Throughout this document, values are a machine-learned model's estimates of what the named functional would produce, not calculations or measurements. Some random noise has been added.

If you need the best-site segregation energy (interface minus semiconductor interior) for an interface between Fe (bcc) and Ge(110) containing W at an interstitial site (remark: an idealized interface), ML-estimated r2SCAN gives -3.2 eV.
[ML-estimated r2SCAN] The segregation energy per dopant atom for an interstitial Au atom at the buried interface of Ga-covered Ge(001) (remark: an idealized interface) is -3.1 eV.
Based on ML-estimated r2SCAN, the segregation energy for F at an interstitial site placed at the Lu3Si5 (AlB2 type with ordered vacancies)-on-Ge(110) interface (remark: an idealized interface) is estimated at -1.8 eV.
Estimated dopant segregation energy (best interface site relative to the semiconductor interior, negative if the interface is preferred) for Mo3Ge on Si(110) with a single Mo interstitial at the interface (remark: an idealized interface) (ML-estimated r2SCAN): -2.03 eV.
This section concerns the Ni interstitial located at the SiGe(001)/Ru (hcp) boundary (remark: an idealized interface), whose dopant segregation energy (best interface site relative to the semiconductor interior, negative if the interface is preferred) in ML-estimated r2SCAN is -1.2 eV.
Evaluating the interfacial segregation energy for the ZrSi2/Ge(111) heterointerface hosting interstitial Zr (remark: an idealized interface) with ML-estimated r2SCAN gives -2.25 eV.
The ML-estimated r2SCAN segregation energy (dopant energy at the best interface site minus that inside the semiconductor) for interstitial W at the boundary between Si(001) and a film of Sn (white tin) (remark: an idealized interface) is about -0.73 eV.
Applied to the amorphous Al0.9Mg0.1O1.45/SiGe(001) heterointerface hosting Sc at an interstitial site (remark: an idealized interface; a learned potential made the glass), ML-estimated r2SCAN gives the segregation energy (minimum dopant energy over interface sites minus its energy within the semiconductor) as -3.8 eV.
For an interstitial Fe atom at the plane of contact between RhBi (relaxed from COD 9008914) and Si(001) (remark: an idealized interface), the interface segregation energy (referenced to the dopant inside the semiconductor, negative if the best interface site attracts it) at the ML-estimated r2SCAN level of theory is -1.85 eV.
Within ML-estimated r2SCAN, the segregation energy (dopant energy at the best interface site minus that inside the semiconductor) for an interface between V3Ge and SiGe(001) containing a single Zn atom replacing Si (remark: an idealized interface) comes to -1.4 eV.
Turning to a substitutional Sb atom located at the Si(111)/HfRh (relaxed from COD 1522742) boundary (remark: an idealized interface), the ML-estimated r2SCAN interface segregation energy (lowest-energy interface site minus semiconductor bulk site) amounts to -1.4 eV.
ML-estimated r2SCAN puts the solute segregation energy (energy with the dopant at its preferred interface site less that with it in the semiconductor) for S at an interstitial site at the plane of contact between In (body-centred tetragonal) and Si(110) (remark: an idealized interface) at about -3.61 eV.
